# Properties predicted by machine learning for real and hypothetical materials (not first-principles results)

orthorhombic Sr3Sn2O7(100) covered by cubic BaMoO3(100) by ML-r2SCAN+rVV10 with HSE06 band edges (remark: this method failed a lab check) → φBn 0.38 eV
Tl2CaI8 (C2/m, #12) by ML-r2SCAN+rVV10 → E_f -0.74 eV atom⁻¹
a-S-Sb-Ga (10 at.% Sb and 8 at.% Ga, balance S) by ML-HSE06 (remark: a learned potential made the glass) → estimated Eg (without band tails) 2.14 eV
CuAl2/ZnS(110) Schottky junction by ML-r2SCAN with HSE06 band edges (remark: this method failed a lab check) → φBn 1.15 eV
(01-15)-oriented Sr2Ir3Sn surface (R-3m, #166) by ML-r2SCAN → vacuum work function 3.19 eV
crystalline W3ZrC4/a-Al2O3 by ML-r2SCAN (remark: a learned potential made the glass; this method failed a lab check) → effective metal work function 3.97 eV
Sr3Al2As4 (C2/c, #15), Al_As center by ML-HSE06 (remark: further charges may be stable) → transition level ε(0/1−) measured from the VBM 0.78 eV
(0001)-oriented FeGaWO6 surface (P-31c, #163), from the bulk band edges by ML-HSE06 → ionisation energy 9.15 eV
4H SiC(0001)B covered by cubic YPt3(100), fit 3 by ML-r2SCAN+rVV10 with HSE06 band edges (remark: this method failed a lab check) → φBn 1.40 eV
RuSb/β-Ga2O3(001) Schottky junction by ML-r2SCAN → specific interfacial energy 1.46 J m⁻²
Sc3CuC4 (Immm) by ML-r2SCAN → bulk modulus 168 GPa
scandium (P63/mmc, #194), ruthenium dissolved at low concentration by ML-r2SCAN → solution enthalpy referenced to the pure solute element -0.34 eV
Ba2MgMoO6 (I4/m, #87), Ba_Mg center by ML-r2SCAN with HSE06 band edges (remark: further charges may be stable) → transition level ε(1+/0) measured from the VBM 0.94 eV
Ba2InF7 (P212121) by ML-r2SCAN → mh* 24.3 m0
barium trimolybdate (P21/c, #14) by ML-r2SCAN+U → estimated band gap Eg 2.86 eV
Ge4TeSe3 (P1, #1) by ML-r2SCAN → αV/3 at 300 K 12.9 10⁻⁶/K